In place of calculations or measurements, all entries below give a machine-learned model's estimate of what the named method would yield. Some random noise has been added.

Q: What is the surrogate HSE06 binding energy (separated minus paired, all defects neutral) for a single Cr atom replacing Si as a nearest neighbour of the Mn interstitial in SiGe (F-43m)? A: 2.2 eV.
Turning to the nearest-neighbour pair of Ta substituting for Mo and one O atom in an interstitial position in MoS2 (P63/mmc), the surrogate HSE06 defect binding energy (pair and separate parts all uncharged, positive means bound) amounts to 0.2 eV.
The relaxed work of separation that surrogate r2SCAN+rVV10 assigns to the interface between Mg(0001) and ζ-Fe2N-type Mo2C(111) containing 1.3e15 atoms/cm² of C (remark: this method has passed no lab check, and failed one on pairs that react) is 2.60 J/m2.
Result for a layer of In(101) on a substrate of tetragonal zirconia-type HfO2(001) with 2.1 F atoms per square nanometre sandwiched between them (remark: this method failed a lab check: a work of adhesion's change between two substrates), surrogate r2SCAN+rVV10 level, work of separation (relaxed, with the impurity staying on whichever surface gives the lower energy): 1.1 J/m².
Note on TiO2 (P42/mnm) containing the Mn_i defect and one Fe atom in an interstitial position as nearest neighbours: complex binding energy (sum of the two neutral formation energies minus that of the neutral pair) with surrogate HSE06 is -0.1 eV.
At the surrogate HSE06 level, the defect-pair binding energy for a pair of adjacent defects in SiGe, ordered as zinc blende (the real alloy is random) comprising substitutional S on the Si site and the Sb-on-Si substitution (remark: all defects neutral) is 0.57 eV.
